ML-HSE06 hybrid DFT predicts that Ac4La8Cu9O27 (space group I-4) has an ion-clamped dielectric constant of 4.84.
ML-r2SCAN meta-GGA gives Ba6OSe3S2 (space group C2/m, no. 12) a clamped-ion permittivity ε∞ computed with the r2SCAN functional of 4.62.
ML-HSE06, on the structure from r2SCAN+U gives CsNa2CrO4 (space group I-42m) an ion-clamped dielectric constant of 2.81.
ML-HSE06 hybrid DFT gives Zr2HfS6 (space group Pmmn, no. 59) an ion-clamped dielectric constant of 7.28.
ML-HSE06 hybrid DFT predicts that Mo(SeO2)2(AsF6)2 (space group Fdd2) has an ion-clamped dielectric constant of 2.31.
ML-r2SCANh gives Cr2ScK3S6 (space group C2/m, no. 12) an ion-clamped dielectric constant of 5.50.
ML-PBEsol+U gives Pb2YbBa3O9 (space group P1, no. 1) an ion-clamped dielectric constant of 7.12.
ML-r2SCAN meta-GGA gives Zn12Cd5Hg8Se20S5 (space group C2/m) a clamped-ion permittivity ε∞ computed with the r2SCAN functional of 7.67.
ML-HSE06 hybrid DFT gives CaZrP2O8 (space group Pnma, no. 62) an ion-clamped dielectric constant of 2.92.
ML-r2SCAN meta-GGA predicts that HfAg2Te3 (space group C2/m, no. 12) has a clamped-ion permittivity ε∞ computed with the r2SCAN functional of 11.6.
ML-r2SCAN and r2SCAN+rVV10 gives AlAgSSe (space group Cc, no. 9) an ion-clamped dielectric constant of 5.66.
ML-r2SCAN meta-GGA gives CdGeAs2 (space group I-42d, no. 122) a clamped-ion permittivity ε∞ computed with the r2SCAN functional of 14.9.